Machine-learning estimates, not calculations

ML-predicted HSE06 gives the nearest-neighbour configuration of an extra C atom between lattice sites and the O_i defect in diamond (remark: shallow levels aren't counted) a -1/-2 charge-state transition energy above the VBM of 5.03 eV.

ML-estimated HSE06 gives the Cd_Ga-Re_Ga complex in monoclinic Ga2O3 (remark: shallow levels aren't counted) a ε(+1/0) referenced to the valence band edge of 2.89 eV.